Estimates, from a fitted model

# ML-estimated index n; ML-estimated bandgap [eV]
Ho3In2Fe3O12 is 2.1 2.0
AlSe is 2.7 2.3
SrH12Tl2S2O14 is 1.6 5.0
Rb2SiAs4O13 (P-1) is 1.7 4.9
CaGeWO6 (P-31c) is 2.0 3.9
Ru0.93Sn0.07S2 is 3.8 1.3
InScF6 is 1.4 8.0
BSi3AgO8 is 1.6 5.2
NaCu4NbO7 is 2.3 1.9
Y0.2Zr0.8O1.893 (Fm-3m) is 2.1 5.0
Rb2Mn2Ru3O12 is 2.5 0.66
CaCdGeO4 is 1.8 4.1
PbClI is 2.6 3.1
H2CaS2O8 is 1.5 8.2
TlICl2 is 2.1 2.2
Ni0.01Cr1.99O3 is 2.5 3.3
SiCaS3 is 2.2 3.9
Y3Co4Sb2Te3O24 is 2.0 2.4
Na2CrH4O6 is 1.7 2.9
Li2TeH4O6 is 1.6 4.5
P2Ti2CuO10 is 1.9 2.7
Ca4ZnSi2As6 is 3.2 1.3
SmZnB5O10 is 1.7 6.5
Zn0.91Mg0.04Ca0.015Sr0.015Co0.04Al1.99O4 is 1.8 5.5